Machine-learned estimates follow: all values approximate what the named method would give, and none is a calculation or measurement. Some random noise has been added.

Within ML-predicted HSE06, the pair binding energy for neutral defects (positive means attraction) for a pair made of a W substitutional and a Mo substitutional in α-germanium comes to about 1.7 eV.
The ML-predicted r2SCAN+rVV10 functional places the work of separation (relaxed, with the impurity staying on whichever surface gives the lower energy) for the interface between Tl(0001) and TiC(001) (rock salt structure) containing B at a dose of 1.0e15 cm^-2 (remark: this method has passed no lab check, and failed one on pairs that react) at 1.2 J/m^2.
The binding energy (positive if they attract) (between neutral defects) that ML-predicted HSE06 assigns to P on C's site next to Sn on Si's site in 4H-SiC (P63mc) is 0.72 eV.
The ML-predicted HSE06 result for the binding energy (neutral pair from neutral constituents, > 0 is attractive) of the Fe(Ga)–C(i) pair in wurtzite gallium nitride (P63mc) is 2.7 eV.
Estimated binding energy (positive if they attract) (between neutral defects) for a Ni–O defect pair (Ni_W–Oᵢ) in 2H-tungsten diselenide (ML-predicted HSE06): 0.5 eV.
